Surrogate-model predictions

Within ML-predicted hybrid DFT (HSE06), gallium incorporated on the oxygen sublattice adjacent to interstitial fluorine in monoclinic zirconium dioxide [P21/c, monoclinic] (remark: shallow levels aren't counted) is found to have a transition level below conduction band (0/-1) of 1.85 eV.